{"compound": "monoclinic Dy2Co2C3", "space_group": "No. 12", "method": "ML-r2SCAN meta-GGA", "states at Fermi level [per eV per atom]": 0.426}
{"compound": "monoclinic Mn8H18N2NiP2S2", "space_group": "No. 14", "method": "ML-r2SCAN+rVV10 shifted to the HSE06 gap", "direct absorption at 589 nm [per μm]": 0.0}